Estimates for ideal, clean interfaces

I41/a SrMoO4(001) on I4mm BaSrTi2O6(110) [perovskite (100)] / ML-estimated r2SCAN+rVV10 / work of separation 1.25 J/m²
LaB6(111) (calcium hexaboride structure)–Rh(001) interface / ML-estimated r2SCAN+rVV10 (remark: this method has passed no lab check, and failed one on pairs that react) / work of separation 3.45 J/m²
Al(110) [Fm-3m] grown on Hf3AlN(010) [Cmcm] / ML-estimated r2SCAN+rVV10 / work of separation 3.41 J/m²
TiGe2(111) [Fddd] grown on SiO2(100) [I-42d] / ML-estimated r2SCAN+rVV10 (remark: this method failed a lab check: work of separation) / work of separation 1.6 J/m²
Co2FeAl(111) [Fm-3m] grown on RbBr(110) [Fm-3m] / ML-estimated r2SCAN+rVV10 (remark: this method failed a lab check: work of separation) / work of separation 0.46 J/m²
Cu2CdGeSe4(001) [I-42m] grown on K3OI(100) [Pm-3m] / ML-estimated r2SCAN+rVV10 / work of separation 0.74 J/m²
Sr3SnO(110) [Pm-3m] grown on ScPdSb(110) [F-43m] / ML-estimated r2SCAN+rVV10 (remark: this method failed a lab check: work of separation) / work of separation 1.03 J/m²
Co(100) [Fm-3m] grown on BaCO3(101) [Pnma] / ML-estimated r2SCAN+rVV10 (remark: this method failed a lab check: work of separation) / work of separation 0.46 J/m²
Ta2Si(101) [I4/mcm] grown on Zr3AlN(001) [Cmcm] / ML-estimated r2SCAN+rVV10 / work of separation 3.32 J/m²
BaAl2O4(0001) [P6322] grown on Al4CO4(110) [Cmc21] / ML-estimated r2SCAN+rVV10 / work of separation 1.85 J/m²
Fm-3m LuS(100) on P-6m2 ZrTe(11-20) / ML-estimated r2SCAN+rVV10 / work of separation 1.45 J/m²
TaC(100) [Fm-3m] grown on TiAlN2(110) [P4/mmm] [rock salt (100)] / ML-estimated r2SCAN+rVV10 / work of separation 1.27 J/m²
NbPd3(112) [I4/mmm] grown on YScO3(110) [Pnma] / ML-estimated r2SCAN+rVV10 (remark: this method failed a lab check: work of separation) / work of separation 1.89 J/m²
P63/mmc Sr(10-11) on Pnma SrH2(011) / ML-estimated r2SCAN+rVV10 (remark: this method failed a lab check: work of separation) / work of separation 0.72 J/m²
Li2O(111) (antifluorite structure)–Na(110) interface / ML-estimated r2SCAN+rVV10 (remark: this method failed a lab check: a work of adhesion's change between two substrates) / work of separation 0.24 J/m²
Nd2S3(101) [Pnma] grown on AlAs(110) [F-43m] / ML-estimated r2SCAN+rVV10 / work of separation 0.64 J/m²
Nb3Te(110) [Pm-3n] grown on MgO(100) [Fm-3m] / ML-estimated r2SCAN+rVV10 (remark: this method failed a lab check: work of separation) / work of separation 1.41 J/m²
Ag3Sn(021) [Pmmn] grown on SrCaGe(101) [Pnma] / ML-estimated r2SCAN+rVV10 (remark: this method failed a lab check: work of separation) / work of separation 1.58 J/m²
I41/amd Zr9S2(001) on I4/mmm Ca2ZnN2(001) / ML-estimated r2SCAN+rVV10 (remark: this method failed a lab check: work of separation) / work of separation 2.03 J/m²
NiSi3P4(102) [I-42m] grown on HfO2(100) [Pca21] / ML-estimated r2SCAN+rVV10 / work of separation 0.7 J/m²
I4/mcm TiSb2(110) on P42/mnm GeO2(110) / ML-estimated r2SCAN+rVV10 (remark: this method failed a lab check: work of separation) / work of separation 1.04 J/m²
InVO4(011) [Cmcm] grown on Al2O3(01-12) [R-3c] / ML-estimated r2SCAN+rVV10 / work of separation 1.11 J/m²
ZrIr3(100) [Pm-3m] grown on CaO(100) [Fm-3m] / ML-estimated r2SCAN+rVV10 (remark: this method failed a lab check: work of separation) / work of separation 1.21 J/m²
TiSi2(021) [Cmcm] grown on ZrS3(001) [P21/m] / ML-estimated r2SCAN+rVV10 (remark: this method failed a lab check: work of separation) / work of separation 0.84 J/m²
TaGe2(10-11) [P6222] grown on NdN(100) [Fm-3m] / ML-estimated r2SCAN+rVV10 (remark: this method failed a lab check: work of separation) / work of separation 1.91 J/m²
Pd3B(010) [Pnma] grown on YCu5(10-10) [P6/mmm] / ML-estimated r2SCAN+rVV10 / work of separation 3.42 J/m²
Cu3Sn(001) [Pmmn] grown on CdSiAs2(110) [I-42d] / ML-estimated r2SCAN+rVV10 (remark: this method failed a lab check: work of separation) / work of separation 1.15 J/m²
Co(0001) on Ta3N5(110) (pseudobrookite structure) / ML-estimated r2SCAN+rVV10 (remark: this method failed its lab check) / work of separation 2.23 J/m²
Co(100) [Fm-3m] grown on HfB12(111) [Fm-3m] / ML-estimated r2SCAN+rVV10 / work of separation 5.41 J/m²
SrNbO3(010) [Pnma] grown on Sr2Ru3O10(10-1) [C2/m] / ML-estimated r2SCAN+rVV10 / work of separation 4.07 J/m²
Fm-3m DyH2(111) on Pmmn Ag3Sn(021) / ML-estimated r2SCAN+rVV10 / work of separation 1.56 J/m²
C2/m TaSb2(001) on P-31m Ta2N(10-10) / ML-estimated r2SCAN+rVV10 / work of separation 3.92 J/m²